Output of a DFT surrogate for materials that may not exist (not simulated directly)

| Formula | Symmetry | Method | DFT (RPBE) adsorption energy for C* [eV] |
|---|---|---|---|
| monoclinic Al2Sc4O9 (100) surface | C2/m | ML-RPBE | 4.80 |